Approximate values: calculated results with some random noise added.

Approximate r²SCAN | Hf on Al's site next to a vacancy of N in wurtzite AlN (P63mc) | pairing energy (energy released on pairing) for (Hf_Al–V_N) (q = +3) from Hf_Al (q = +1) + V_N (q = +2) | -0.41 eV
For the gallium-silicon pair (Ga_As–Si_As) in GaAs, the approximate r²SCAN pairing energy (energy released on pairing) for (Ga_As–Si_As) (q = 0) from Ga_As (q = +1) + Si_As (q = -1) is about 0.56 eV.
If approximate HSE06 is used for the aluminum-aluminum pair (Al_Mg–Al_Mg) in MgO, the resulting pairing energy (energy released on pairing) for EF at the CBM is -0.2 eV.
Next is the boron-oxygen pair (B_Si–Oᵢ) in 4H-SiC (remark: B_Si–O_i(+1) can rearrange into a lower defect; B_Si–O_i can rearrange into a lower defect), where approximate HSE06 puts the pairing energy (energy released on pairing) for EF at the VBM at about 2.8 eV.
[approximate r²SCAN] The pairing energy (energy released on pairing) for (N_O–Cuᵢ) (q = +6) from N_O (q = +4) + Cuᵢ (q = +2) for N on O's site next to interstitial Cu in monoclinic HfO2 (P21/c) (remark: the host may rearrange around N_O–Cu_i(+6); N_O–Cu_i(+6) may not be converged) is about -1.0 eV.
The approximate r²SCAN result for the pairing energy (energy released on pairing) for (Be_Ga–Liᵢ) (q = +1) from Be_Ga (q = 0) + Liᵢ (q = +1) of the beryllium-lithium pair (Be_Ga–Liᵢ) in β-Ga₂O₃ (C2/m) is about 0.51 eV.
Note on the tungsten-yttrium pair (W_Hf–Y_Hf) in monoclinic ordered Hf₀.₅Zr₀.₅O₂ (Pc, alloy with ordered site occupancy): pairing energy (energy released on pairing) for (W_Hf–Y_Hf) (q = 0) from W_Hf (q = +1) + Y_Hf (q = -1) with approximate HSE06 is 0.47 eV.
Result for the silicon-oxygen pair (Si_Hf–Oᵢ) in monoclinic HfO₂ (remark: some electrons of Si_Hf–O_i(-4) may be the host's own; Si_Hf–O_i(-4) may not be converged; some electrons of Si_Hf(-2) may be the host's own), approximate HSE06 level, pairing energy (energy released on pairing) for (Si_Hf–Oᵢ) (q = -4) from Si_Hf (q = -2) + Oᵢ (q = -2): about -0.09 eV.
According to approximate HSE06, the pairing energy (energy released on pairing) for (Ga_Hf–N_O) (q = +1) from Ga_Hf (q = -1) + N_O (q = +2) for Ga on Hf's site next to N on O's site in HfZrO4 (Pc, an ordered alloy) equals about 1.87 eV.
The approximate HSE06 pairing energy (energy released on pairing) for EF at the CBM for a vacancy of Si next to interstitial H in zinc-blende SiGe (F-43m, an ordered alloy) is about 1.15 eV.
Going by approximate HSE06, the pairing energy (energy released on pairing) for EF at the VBM for the nitrogen-titanium pair (N_S–Ti_Mo) in molybdenite (MoS₂) (P6₃/mmc) should be about -0.08 eV.
The entry for the zirconium-zirconium pair (Zr_Al–Zr_Al) in sapphire (Al₂O₃) records the approximate PBE0 pairing energy (energy released on pairing) for (Zr_Al–Zr_Al) (q = -1) from Zr_Al (q = -1) + Zr_Al (q = 0) as about 2.41 eV.
For reference, the approximate r²SCAN pairing energy (energy released on pairing) for (S_N–Sc_Al) (q = 0) from S_N (q = 0) + Sc_Al (q = 0) for the sulfur-scandium pair (S_N–Sc_Al) in AlN is 0.55 eV.
